Neural-network predictions for real and hypothetical materials (not first-principles results).

With ML-HSE06, we obtain for BaAuSeF (Cmme) an electronic polarisability of 13.0 Å³ per formula unit.
Calculations on YNaSbCl6 (P312, trigonal) with ML-r2SCAN+rVV10 yield a density of 2.89 g/cm³.
With ML-r2SCAN, we obtain for SrAu5Si2 (Immm, orthorhombic) a width of hyperbolic range of 0.000 eV.
With ML-r2SCAN+rVV10 and r2SCAN, we obtain for MgAg2SnSe2O2 (C2, monoclinic) a largest longitudinal d of 11.7 pC/N.